Surrogate-model predictions

zinc-blende GaP (space group F4̄3m), C–H defect pair (C_Ga–Hᵢ) by ML-predicted HSE => binding energy of the complex (Fermi energy at the conduction band edge, energy released on pairing) 1.26 eV
ferroelectric orthorhombic HfO₂, Li–O defect pair (Liᵢ–Oᵢ) by ML-HSE => binding energy of the complex (Liᵢ⁺¹ + Oᵢ⁻² → (Liᵢ–Oᵢ)⁻¹, energy released on pairing) 0.77 eV